Machine-learning estimates, not calculations

| formula | symmetry | case | functional | remark | result |
|---|---|---|---|---|---|
| polar orthorhombic HfO2 | - | Br_O-Sn_Hf pair | estimated HSE06 | - | pair binding energy (Br_O(+3) + Sn_Hf(0) → Br_O–Sn_Hf(+3)) 0.3 eV |
| diamond (carbon) | - | interstitial vanadium complexed with substitutional phosphorus | surrogate HSE06 | - | pair binding energy (P_C (q = +1) + vanadium_i (q = +2) ⇌ (P_C–vanadium_i) (q = +3), energy cost of separating the pair) -1.71 eV |
| monoclinic Ga2O3 | - | complex formed by titanium at the gallium position and a vanadium interstitial defect | surrogate HSE06 | - | E_b (n-type limit, E_F = E_c, > 0 is attractive) 0.27 eV |
| zinc-blende ZnSe | - | Sn interstitial in charge state +1 | ML-predicted r2SCAN | - | migration barrier 0.84 eV |
| ZrSiO4 | I41/amd | As occupying one Zr site immediately neighbouring one Ga atom in place of a host O atom | estimated HSE06 | shallow levels aren't counted | +4/+2 level, VBM-referenced 2.09 eV |
| h-BN | P63/mmc | Li atom occupying a B site next to a vacancy on the B site | estimated HSE06 | - | binding energy of the pair in charge state -2 1.94 eV |
| zinc-blende GaP | - | Zr in interstitial configuration carrying total charge +4 | estimated r2SCAN | - | rate-limiting migration barrier 2.32 eV |
| rutile GeO2 | P42/mnm | extra K atom between lattice sites immediately neighbouring S substituting for O | estimated HSE06 | shallow levels aren't counted | transition level above valence band (+5/+3) 0.21 eV |
| rhombohedral LaAlO3 | - | C_O substitutional defect and Zr at a site normally held by Al side by side | ML-HSE06 | shallow levels aren't counted | position of the 0/-1 level above the VBM 3.19 eV |
| HfZrO4 | Pc | first-neighbour pair formed by a single Ag atom replacing Hf and a single N atom replacing O, an ordered alloy | estimated HSE06 | - | binding energy (positive if they attract) (between neutral defects) 3.96 eV |
| Ge-I | - | Al substituting for Ge next to substitutional Zn on the Ge sublattice | estimated HSE06 | - | binding energy with the Fermi level at the valence band's top -0.13 eV |
| 4H-SiC | - | Mg_Si-Mo_Si complex | ML-HSE06 | shallow levels aren't counted | E_C − ε(0/-1) 1.65 eV |